A fitted model's guesses for possibly hypothetical materials (not calculations):

## MoTe2(0001) (P63/mmc) on top of TiAl3(001) (I4/mmm)
ML-r²SCAN+rVV10 results
remark: this method failed a lab check
work of separation: 1.1 J/m²